Neural-network predictions for materials that may not exist (not simulated directly)

We ran ML-r2SCAN on Ru63Zn in Fmm2, No. 42 and found that its ε_2 at 0.5 eV excluding the intraband (Drude) term is 141.

We ran ML-r2SCAN on ThRh3Au2 in Cmmm, No. 65 and found that its ε_2 at 0.5 eV excluding the intraband (Drude) term is 61.